{"formula": "Hf4Ni15Al", "sg": "P4/mmm", "xc": "ML-r²SCAN+rVV10", "r.m.s. Fermi speed [×10⁵ m/s]": 3.29}
{"formula": "Ra4As2O", "sg": "I4mm", "xc": "ML-r²SCAN+rVV10 and r²SCAN", "maximum longitudinal piezoelectric stress coefficient [C/m2]": 0.68}